Estimated by a model fitted to DFT

the tetragonal Ta4N5(100)/orthorhombic PdSi(101) interface was studied in ML-r²SCAN+rVV10, where its work of separation per unit area equals 2.19 J/m^2.

R-3c LaCuO3(01-12) on Pm-3m TmMg(100) was studied in ML-r²SCAN+rVV10, where its work of separation per unit area equals 7.89 J/m^2.